Machine-learning estimates, not calculations

ScVO4(101)/Li2S(110) interface; ML-r2SCAN+rVV10; work of separation 0.93 J/m²
PrCd(110)/Ti2N(111) interface; ML-r2SCAN+rVV10; work of separation 2.58 J/m²
Hf5Te4(100)/GaSb(110) interface; ML-r2SCAN+rVV10 (remark: this method failed a lab check: work of separation); work of separation 0.52 J/m²
I222 Ag2BaSnSe4(010) on P-3m1 CaZn2As2(0001); ML-r2SCAN+rVV10; work of separation 0.45 J/m²
Ti3Al(10-10)/Ga(100) interface; ML-r2SCAN+rVV10; work of separation 3.04 J/m²
Co2MnSi(110)/MnSb(10-10) interface; ML-r2SCAN+rVV10; work of separation 2.78 J/m²
F-43m CdS(111)A on R-3m LiRhO2(0001); ML-r2SCAN+rVV10; work of separation 0.74 J/m²
BaZrO3(100)/cubic CdSe(110) interface; ML-r2SCAN+rVV10; work of separation 0.66 J/m²
R-3m YOF(0001) on P63/mmc ScAl3C3(0001); ML-r2SCAN+rVV10; work of separation 1.11 J/m²
NiSi(001)/PmPo(100) interface; ML-r2SCAN+rVV10; work of separation 1.67 J/m²
Im-3m V(100) on Pm-3m CsAu(110); ML-r2SCAN+rVV10 (remark: this method failed a lab check: work of separation); work of separation 1.52 J/m²
P21/m MoTe2(001) on P213 CoSi(111); ML-r2SCAN+rVV10; work of separation 1.92 J/m²
YIr2(100)/tetragonal ZrO2(001) interface; ML-r2SCAN+rVV10 (remark: this method failed a lab check: work of separation); work of separation 2.22 J/m²
NaInS2(10-14)/K2MgH4(001) interface; ML-r2SCAN+rVV10; work of separation 0.55 J/m²
ScVO4(100)/SrF2(111) interface; ML-r2SCAN+rVV10; work of separation 0.83 J/m²
PtSe2(0001)/TbTe(100) interface; ML-r2SCAN+rVV10; work of separation 0.85 J/m²
V2C(111)/Cu(111) interface; ML-r2SCAN+rVV10; work of separation 3.32 J/m²
ScNbO4(110)/InF3(10-14) interface; ML-r2SCAN+rVV10; work of separation 2.26 J/m²
AlP(100)/Li2S(110) interface; ML-r2SCAN+rVV10; work of separation 1.05 J/m²
YSi(001)/Mg(0001) interface; ML-r2SCAN+rVV10; work of separation 1.43 J/m²
P-421c Pd4Se(100) on Cmcm NaAlF4(010); ML-r2SCAN+rVV10 (remark: this method failed a lab check: work of separation); work of separation 0.49 J/m²
film of Ce(001) on PbWO4(001); ML-r2SCAN+rVV10 (remark: this method failed a lab check: a work of adhesion's change between two substrates); work of separation 1.76 J/m²
Cu2GeTe3(101)/BaF2(111) interface; ML-r2SCAN+rVV10 (remark: this method failed a lab check: work of separation); work of separation 0.32 J/m²
PdAs2(100)/Ti3AlC(100) interface; ML-r2SCAN+rVV10; work of separation 2.97 J/m²
Fm-3m Ag(111) on R-3m NaInS2(10-14); ML-r2SCAN+rVV10 (remark: this method failed a lab check: work of separation); work of separation 0.7 J/m²
Pnnm NiSb2(101) on F-43m AlAs(100); ML-r2SCAN+rVV10 (remark: this method failed a lab check: work of separation); work of separation 1.05 J/m²
Ti5Si3(0001)/RbNdSe2(0001) interface; ML-r2SCAN+rVV10 (remark: this method failed a lab check: work of separation); work of separation 0.52 J/m²
cubic GeTe(111)/AlO2H(100) interface; ML-r2SCAN+rVV10; work of separation 0.31 J/m²
Pt(001) on N-ended Ta2N(−12−11) (ε-Fe2N structure); ML-r2SCAN+rVV10 (remark: this method has passed no lab check, and failed one on pairs that react); work of separation 4.5 J/m²
HfMo2(111)/rhombohedral MoS2(0001) interface; ML-r2SCAN+rVV10 (remark: this method failed a lab check: work of separation); work of separation 2.38 J/m²
film of Os(0001) on VSi2(11−21); ML-r2SCAN+rVV10 (remark: this method has passed no lab check, and failed one on pairs that react); work of separation 4.73 J/m²
GaSb(110)/SrCl2(111) interface; ML-r2SCAN+rVV10; work of separation 0.25 J/m²